Estimates for ideal, clean interfaces

With ML-r2SCAN+rVV10, we obtain for Fd-3m C(111) on Pnma SrZnO2(100) a W_sep of 1.5 J/m².

Calculations on C2/c Cu6Sn5(100) on P63mc Ru7B3(10-10) with ML-r2SCAN+rVV10 yield a W_sep of 3.34 J/m².

With ML-r2SCAN+rVV10, we obtain for a lead(100)/ScPdSb(110) junction (remark: this method failed a lab check: work of separation) a W_sep of 1.28 J/m².

With ML-r2SCAN+rVV10, we obtain for Pm-3m ScF3(110) on P63/mmc AgAlO2(10-10) a W_sep of 0.69 J/m².

With ML-r2SCAN+rVV10, we obtain for lanthanum(111) on lithium fluoride (001) (remark: this method failed a lab check: a work of adhesion's change between two substrates) a W_sep of 0.3 J/m².

With ML-r2SCAN+rVV10, we obtain for a LaPd3(100)/rhodium(111) junction a W_sep of 3.64 J/m².

With ML-r2SCAN+rVV10, we obtain for a LaRh(001)/Ba2PdF6(100) junction (remark: this method failed a lab check: work of separation) a W_sep of 1.47 J/m².

With ML-r2SCAN+rVV10, we obtain for Pt3Sn(111) on strontium orthotitanate (001) (remark: this method failed a lab check: a work of adhesion's change between two substrates) a W_sep of 1.04 J/m².

Calculations on a ThRh3(110)/niobium monoboride (010) junction with ML-r2SCAN+rVV10 yield a W_sep of 5.36 J/m².

Calculations on a Hf5Si3(0001)/Ti4O5(101) junction with ML-r2SCAN+rVV10 yield a W_sep of 3.5 J/m².

Calculations on a Nb3Te(111)/niobium gallium carbide (0001) junction with ML-r2SCAN+rVV10 yield a W_sep of 3.93 J/m².

With ML-r2SCAN+rVV10, we obtain for a copper(111)/calcium selenide (100) junction (remark: this method failed a lab check: work of separation) a W_sep of 0.87 J/m².

With ML-r2SCAN+rVV10, we obtain for Fm-3m ScB12(111) on P63mc BeO(0001)B (remark: this method failed a lab check: work of separation) a W_sep of 2.99 J/m².

With ML-r2SCAN+rVV10, we obtain for I4/m Ti4O5(101) on P-6m2 ZrTe(11-20) a W_sep of 2.21 J/m².

Calculations on P4/mmm TiAlN2(001) [rock salt (100)] on F-43m ZrCoBi(100) with ML-r2SCAN+rVV10 (remark: this method failed a lab check: work of separation) yield a W_sep of 2.26 J/m².

Calculations on aluminum(111) on nickel disilicide (111) with ML-r2SCAN+rVV10 (remark: this method has passed no lab check, and failed one on pairs that react) yield a W_sep of 1.88 J/m².

Calculations on a β-Co(100)/SrZrN2(10-14) junction with ML-r2SCAN+rVV10 (remark: this method failed a lab check: work of separation) yield a W_sep of 1.17 J/m².

With ML-r2SCAN+rVV10, we obtain for a SrSn(111)/SmSI(0001) junction (remark: this method failed a lab check: work of separation) a W_sep of 0.44 J/m².

Calculations on a TmMg(100)/strontium hafnate (101) junction with ML-r2SCAN+rVV10 (remark: this method failed a lab check: work of separation) yield a W_sep of 2.16 J/m².

With ML-r2SCAN+rVV10, we obtain for Pm-3m NbIr3(111) on Pnna BiNbO4(010) (remark: this method failed a lab check: work of separation) a W_sep of 1.61 J/m².

Calculations on a VRh3(100)/yttrium tantalate (001) junction with ML-r2SCAN+rVV10 (remark: this method failed a lab check: work of separation) yield a W_sep of 2.4 J/m².

With ML-r2SCAN+rVV10, we obtain for a Ti3AlN(110)/potassium peroxide (110) junction (remark: this method failed a lab check: work of separation) a W_sep of 3.3 J/m².

With ML-r2SCAN+rVV10, we obtain for a barium stannate (110)/Ba2BiSbO6(01-12) junction a W_sep of 1.11 J/m².

Calculations on an iron(100)/Bi2Al4O9(001) junction with ML-r2SCAN+rVV10 (remark: this method failed a lab check: work of separation) yield a W_sep of 0.94 J/m².

Calculations on Imm2 Cu2SnTe3(010) on P-3m1 Sb2Te(0001) with ML-r2SCAN+rVV10 yield a W_sep of 0.26 J/m².

With ML-r2SCAN+rVV10, we obtain for a calcium(100)/BaMoO3(100) junction a W_sep of 2.9 J/m².

Calculations on a diplatinum silicide (101)/magnesium telluride (11-20) junction with ML-r2SCAN+rVV10 (remark: this method failed a lab check: work of separation) yield a W_sep of 1.08 J/m².

Calculations on a tantalum disilicide (10-10)/PtSn2(110) junction with ML-r2SCAN+rVV10 yield a W_sep of 2.35 J/m².

With ML-r2SCAN+rVV10, we obtain for a NbRu(110)/neodymium monosulfide (100) junction a W_sep of 2.13 J/m².

Calculations on P-3m1 Co2AlSi2(0001) on Cmcm CaSO4(001) with ML-r2SCAN+rVV10 (remark: this method failed a lab check: work of separation) yield a W_sep of 0.33 J/m².

With ML-r2SCAN+rVV10, we obtain for a BaAg2(112)/YPt2(110) junction a W_sep of 2.27 J/m².

Calculations on a tantalum monoboride (010)/niobium disilicide (10-10) junction with ML-r2SCAN+rVV10 yield a W_sep of 4.67 J/m².